cubic NaF (100)/SiC (100) (F-43m) heterostructure by ML-r2SCAN+rVV10 with HSE06 band edges -> valence-band edge of the film above that of the substrate -4.43 eV
O-terminated diamond (111) covered by LaTe by ML-r²SCAN -> specific interfacial energy -4.88 J/m^2
ordered Mg0.25Zn0.75S [P-43m], nitrogen on the sulfur site (NS) by ML-HSE (remark: further charges may be stable) -> ε(0/-) − Ev 0.62 eV
interface of KTaO3 with NaSbO3, strained to BiAl0.75Sc0.25O3 (001) by an ML model of a dielectric-dependent hybrid + SOC (remark: this method failed a lab check) -> conduction-band edge of the second layer above that of the first layer -0.77 eV
ordered Cd0.5Zn0.5Se [Pmn21], lanthanum on the cadmium site (LaCd) by ML-HSE (remark: further charges may be stable) -> ε(+/0) − Ev 1.85 eV
amorphous Si62Ca38 oxynitride with 50% N by ML-r2SCAN with HSE06's shift (remark: a learned potential made the glass; this method failed a lab check) -> predicted Tauc optical gap 4.90 eV
a-Sc26.4Si13O51N9.7 by an ML model of a learned potential -> ρ 3.45 g cm⁻³
TiFe3H6F5 [C2/m] by ML-r2SCAN+U+rVV10 -> effective hole mass 16.1 mₑ
titanium palladium germanide (Ti4PdGe7) [I-4m2] by ML-r²SCAN -> predicted bandgap energy 0.00 eV
Zr4PtGa [P4/mcc] by ML-r²SCAN -> predicted bandgap energy 0.00 eV
IrAsS [P213] by ML-r²SCAN -> elastic shear modulus 123 GPa
V2SiO4 [R-3] by ML-r²SCAN -> electron effective mass 1.93 mₑ
F-43m InP(110) on Imma SiB3(010) by ML-r2SCAN+rVV10 with HSE06 band edges -> valence-band edge of the film above that of the substrate 0.33 eV
titanium manganese nitride (Ti4Mn2N) [Fd-3m], neutral vacant manganese site (VMn), Mn-rich regime by ML-r²SCAN -> energy of formation 1.66 eV
In3PS3 [Cm] by ML-r2SCAN+rVV10 -> incompressibility 36.0 GPa
actinium lanthanum oxide (AcLaO3) [P2/c] by ML-r2SCAN+rVV10 -> predicted bandgap energy 3.93 eV